{"formula": "Pt2CoGe", "sg": "I4/mmm", "xc": "ML-r²SCAN", "bare plasma frequency ωpl [eV]": 4.5}
{"formula": "C1 N3 O3 Sc8", "sg": "R-3m", "xc": "ML-r²SCAN", "bare plasma frequency ωpl [eV]": 3.5}
{"formula": "H2 Nb1 Ni2", "sg": "Cmc21", "xc": "ML-r²SCAN", "bare plasma frequency ωpl [eV]": 3.7}
{"formula": "Al6 Ir1 La1", "sg": "P4/mmm", "xc": "ML-r²SCAN", "bare plasma frequency ωpl [eV]": 4.7}
{"formula": "Fe3 Rh1", "sg": "P-6m2", "xc": "ML-r²SCAN", "bare plasma frequency ωpl [eV]": 5.2}
{"formula": "O6 Pa1 Ra2 Sr1", "sg": "Cmmm", "xc": "ML-r²SCAN", "bare plasma frequency ωpl [eV]": 1.1}
{"formula": "B2 Pt2 Rh3", "sg": "C2/m", "xc": "ML-r²SCAN", "bare plasma frequency ωpl [eV]": 4.6}
{"formula": "Cr2 Pt4 Sr3", "sg": "C2/m", "xc": "ML-r²SCAN", "bare plasma frequency ωpl [eV]": 2.0}